crystal & symmetry & method & energy offset of the next same-spin conduction band [eV] \\
\hline
BaMoF6 & C2/m & ML-r2SCAN+U & 2.2 \\
triclinic Ag$_{2}$BaRuBr$_{8}$ & P$\bar{1}$, triclinic & ML-r2SCAN+rVV10 & 0.1 \\
C28H16N10NiO4 & I-4 & ML-r2SCAN+rVV10 & 0.1 \\
monoclinic ordered Na$_{0.5}$Li$_{0.5}$FeGe$_{2}$O$_{6}$ & C2, monoclinic & ML-r2SCAN+U & 0.0 \\